These calculated values have been blurred a little, so none is exact

HfO2 in Pca21, N on O's site next to Y on Hf's site
functional: approximate HSE06
E$_{bind}$ (Fermi energy at mid-gap, energy cost of separating the pair): -0.29 eV

Si2N2O in Cmc21, B on Si's site next to B on Si's site
functional: approximate HSE06
remark: the host may rearrange around B_Si–B_Si(0)
E$_{bind}$ (neutral pair from neutral constituents, energy cost of separating the pair): 1.15 eV

zircon-type HfSiO$_{4}$, substitutional Al on the Si site paired with a vacant O site
functional: approximate HSE06
E$_{bind}$ (($\mathrm{Al_{Si}}$-$\mathrm{Va_{O}}$)$^{•}$ formed from $\mathrm{Al_{Si}}$′ + $\mathrm{Va_{O}}^{••}$, energy cost of separating the pair): 1.05 eV

baddeleyite (ZrO$_{2}$), substitutional Sc on the Zr site paired with a vacant O site
functional: approximate HSE06
E$_{bind}$ (($\mathrm{Sc_{Zr}}$-$\mathrm{Va_{O}}$)$^{×}$ formed from $\mathrm{Sc_{Zr}}$′ + $\mathrm{Va_{O}}^{•}$, energy cost of separating the pair): 0.51 eV

alpha-quartz GeO$_{2}$ in P3$_{1}$21, No. 152, substitutional N on the O site paired with a vacant O site
functional: approximate HSE06
remark: N_O–v_O(0) has rearranged away from the named sites
E$_{bind}$ (neutral pair from neutral constituents, energy cost of separating the pair): 1.64 eV

diamond cubic Si in Fd-3m, Ge on Si's site next to Pt on Si's site
functional: approximate HSE06
E$_{bind}$ (($\mathrm{Ge_{Si}}$-$\mathrm{Pt_{Si}}$)′ formed from $\mathrm{Ge_{Si}}^{×}$ + $\mathrm{Pt_{Si}}$′, energy cost of separating the pair): -0.3 eV

HfZrO4 in Pc, La on Hf's site next to Ta on Hf's site, an ordered alloy
functional: approximate HSE06
remark: some electrons of La_Hf–Ta_Hf(-4) may be the host's own; some electrons of Ta_Hf(-3) may be the host's own
E$_{bind}$ (($\mathrm{La_{Hf}}$-$\mathrm{Ta_{Hf}}$)′′′′ formed from $\mathrm{La_{Hf}}$′ + $\mathrm{Ta_{Hf}}$′′′, energy cost of separating the pair): -0.38 eV

AlN, substitutional Y on the Al site paired with H at an interstitial site
functional: approximate HSE06
E$_{bind}$ (($\mathrm{Y_{Al}}$-$\mathrm{H_{i}}$)$^{•}$ formed from $\mathrm{Y_{Al}}^{×}$ + $\mathrm{H_{i}}^{•}$, energy cost of separating the pair): 0.88 eV

MgO, substitutional Li on the Mg site paired with H at an interstitial site
functional: approximate HSE06
E$_{bind}$ (($\mathrm{Li_{Mg}}$-$\mathrm{H_{i}}$)′′ formed from $\mathrm{Li_{Mg}}$′ + $\mathrm{H_{i}}$′, energy cost of separating the pair): -0.24 eV

beta-Ga$_{2}$O$_{3}$, substitutional Be on the Ga site paired with substitutional Ge on the Ga site
functional: approximate HSE06
E$_{bind}$ (($\mathrm{Be_{Ga}}$-$\mathrm{Ge_{Ga}}$)$^{•}$ formed from $\mathrm{Be_{Ga}}^{×}$ + $\mathrm{Ge_{Ga}}^{•}$, energy cost of separating the pair): 0.49 eV